Estimates for ideal, clean interfaces

According to ML-predicted r2SCAN+rVV10, Nb2Se3(10-1) covered by SrAg5(11-21) has an interface separation energy of 1.1 J/m^2.
At the ML-predicted r2SCAN+rVV10 level, WSe2(0001) covered by Nb2O5(100) shows an interface separation energy of 0.4 J/m^2.
According to ML-predicted r2SCAN+rVV10, Pm-3n W(110) on Pm-3n V3Sn(110) has an interface separation energy of 6.7 J/m^2.
At the ML-predicted r2SCAN+rVV10 level, Xe(111) covered by CaWO4(112) shows an interface separation energy of 0.2 J/m^2.
According to ML-predicted r2SCAN+rVV10, P63/mmc AuSn(0001) on P2/c YTaO4(010) (remark: this method failed a lab check: work of separation) has an interface separation energy of 0.4 J/m^2.
According to ML-predicted r2SCAN+rVV10, Sr4P2O(110) covered by Cu(110) (remark: this method failed a lab check: work of separation) has an interface separation energy of 1.5 J/m^2.
At the ML-predicted r2SCAN+rVV10 level, Pm-3m SmRh(111) on Pm-3m CsPbBr3(100) (remark: this method failed a lab check: work of separation) shows an interface separation energy of 1.4 J/m^2.
At the ML-predicted r2SCAN+rVV10 level, K3As(0001) covered by PdCoO2(0001) (remark: this method failed a lab check: work of separation) shows an interface separation energy of 2.2 J/m^2.